| Formula | Symmetry | Case | Theory | Remark | Result |
|---|---|---|---|---|---|
| intermetallic Pt2ScNi | P63/mmc, #194 | - | ML-r2SCAN meta-GGA | - | bulk modulus B 192 GPa |
| CaC12 (calcium carbide) | P6/mmm, #191 | - | ML-r2SCAN+rVV10 | - | rigidity modulus 111 GPa |
| intermetallic Ru13Sn2 | P-1, #2 | (113) slab | an ML model of the study of adsorption in HSE06+D4 (starting from r2SCAN's structures) | - | adsorption energy E_ads of COOH calculated using HSE06 with the D4 dispersion correction -1.7 eV |
| MgIn2SiAs4 | I-42m, #121 | Si-on-In antisite defect | ML-r2SCAN with HSE06 band edges | further charges may be stable | donor level (+1/0) above E_v 1.4 eV |